At the ML-r2SCAN+rVV10 level, orthorhombic antiperovskite Sr$_{3}$SiO(001) surface (from the bulk band edges) shows an ionisation energy of 1.83 eV.

According to ML-r2SCAN with hybrid band edges, the a-La$_{0.8}$Al$_{0.2}$O$_{1.09}$N$_{0.27}$–InP interface (remark: a learned potential made the glass; this method failed a lab check) has a conduction band step from InP to La$_{0.8}$Al$_{0.2}$O$_{1.09}$N$_{0.27}$ of 2.00 eV.

At the ML-DFT (r2SCAN) level, ScPO$_{4}$(100) surface [I4$_{1}$/amd] shows an ionisation energy of 7.89 eV.

According to ML-DFT (r2SCAN), Ba$_{2}$Ca$_{12}$PdRh$_{4}$ [Pmm2] has an electrical resistivity at 300 K of 42.9 uOhm cm.

At the ML-DFT (r2SCAN) level, Co$_{3}$Al$_{4}$Ge$_{3}$ [Im$\bar{3}$m] shows a compression modulus of 135 GPa.

According to ML-DFT (r2SCAN), amorphous Si$_{0.76}$Al$_{0.24}$O$_{1.414}$N$_{0.31}$ (remark: a learned potential made the glass) has a ΔE$_{form}$ of -2.55 eV per atom.

At the ML-GW (G0W0 from r2SCAN) level, YAl$_{7}$N$_{8}$ [Cm] shows a predicted E$_{gap}$ of 5.04 eV.

According to ML-DFT (r2SCAN), RbGaSi7P2 [P21/c] has a direction-averaged phonon thermal conductivity of the isotopically pure crystal at 300 K from the Boltzmann transport equation with r2SCAN of 7.8 W/mK.

According to ML-hybrid DFT (HSE06), Ca$_{3}$In$_{2}$O$_{6}$(103) surface [I4/mmm] (from the bulk band edges) has an ionisation energy of 4.57 eV.

According to ML-DFT (r2SCAN), CuInN4 [F222] has a predicted E$_{gap}$ of 0.36 eV.

At the ML-r2SCAN+U and HSE06 level, BaScF5 [Immm] shows an ε(0) of 10.0.

At the ML-r2SCAN+rVV10 with HSE06 band edges level, the R$\bar{3}$m SmSI (0001)/R$\bar{3}$m RbTbSe$_{2}$ (10$\bar{1}$4) interface, fit 2 (remark: 4f levels left out) shows a valence band step from RbTbSe$_{2}$ to SmSI of -1.81 eV.

At the ML-DFT (r2SCAN) level, amorphous Zr48Si32La20 oxide (remark: a learned potential made the glass) shows a low-frequency dielectric constant of 16.4.

According to ML-r2SCAN+rVV10, amorphous Al72La15Zr13 oxynitride with 38% N (remark: a learned potential made the glass) has a ρ of 4.14 g/cm^3.

At the ML-DFT (r2SCAN) level, CaIn4SiAg4Te2 [I4mm] shows a modulus of elasticity in shear of 17.9 GPa.

According to ML-r2SCAN+rVV10 with HSE06 band edges, α-In$_{2}$Se$_{3}$ monolayer (octahedral In down) in contact with NiAl (110) (remark: this method failed a lab check) has an E$_{c}$ − E$_{F}$ at the interface of -0.15 eV.